Estimated by a model fitted to DFT

[ML-r2SCAN+rVV10] orthorhombic Pt₃Ge₂ (100) on a cubic CoGa (110) substrate: work per unit area to separate the interface into two free surfaces = 3 J/m^2
[ML-r2SCAN+rVV10] cubic perovskite KTaO₃ (110) on an orthorhombic FeP₂ (010) substrate: work per unit area to separate the interface into two free surfaces = 0.88 J/m^2
[ML-r2SCAN+rVV10] cubic RhSi (110) on a cubic InSb (110) substrate (remark: this method failed a lab check: work of separation): work per unit area to separate the interface into two free surfaces = 1.32 J/m^2
[ML-r2SCAN+rVV10] HfN (110) with an Al₃Sc (111) overlayer (remark: this method has passed no lab check, and failed one on pairs that react): reversible work per unit area to separate the interface into two free surfaces = 3.11 J/m^2
[ML-r2SCAN+rVV10] CsCl-type ErMg (110) on an inverse perovskite Ti₃AlN (100) substrate: work per unit area to separate the interface into two free surfaces = 2.44 J/m^2
[ML-r2SCAN+rVV10] trigonal Ag₂F (10-10) on a tetragonal PdHg (110) substrate: work per unit area to separate the interface into two free surfaces = 1.41 J/m^2
[ML-r2SCAN+rVV10] P4/mmm FePt(001) on C2/c Ta6S(001): work per unit area to separate the interface into two free surfaces = 4.84 J/m^2
[ML-r2SCAN+rVV10] L12 PaIr₃ (100) on an orthorhombic CaNb₂O₄ (100) substrate (remark: this method failed a lab check: work of separation): work per unit area to separate the interface into two free surfaces = 2.42 J/m^2
[ML-r2SCAN+rVV10] Pnma IrSi(011) on I-42d CuInSe2(101) (remark: this method failed a lab check: work of separation): work per unit area to separate the interface into two free surfaces = 1.35 J/m^2
[ML-r2SCAN+rVV10] rutile-type RuO₂ (110) on a monoclinic TaAs₂ (20-1) substrate: work per unit area to separate the interface into two free surfaces = 1.66 J/m^2
[ML-r2SCAN+rVV10] hexagonal AlB₂ (0001) on a cubic TiN (100) substrate: work per unit area to separate the interface into two free surfaces = 1.88 J/m^2
[ML-r2SCAN+rVV10] cubic NbC (100) on a tetragonal Mo₂N (100) substrate: work per unit area to separate the interface into two free surfaces = 2.57 J/m^2
[ML-r2SCAN+rVV10] hexagonal HfB₂ (10-11) on a cubic PrH₂ (110) substrate: work per unit area to separate the interface into two free surfaces = 1.7 J/m^2
[ML-r2SCAN+rVV10] Fd-3m LaRh2(111) on P42/mnm MgH2(101) (remark: this method failed a lab check: work of separation): work per unit area to separate the interface into two free surfaces = 1.79 J/m^2
[ML-r2SCAN+rVV10] rutile-type RuO₂ (110) on a D03-ordered Fe₃Al (100) substrate: work per unit area to separate the interface into two free surfaces = 4.24 J/m^2
[ML-r2SCAN+rVV10] face-centered cubic Rh (111) on a t-ZrO₂ (100) substrate (remark: this method failed a lab check: work of separation): work per unit area to separate the interface into two free surfaces = 1.56 J/m^2